Q: What does ML-r2SCAN+rVV10 give for the V₂AlC(0001) [P6₃/mmc]/CeO₂(110) [Fm3̄m] interface?
A: The interface dipole is 1.66 eV.

Task: estimate the ML-DFT-r2SCAN result for InTa (P6₃/mmc).
Answer: L* 77.7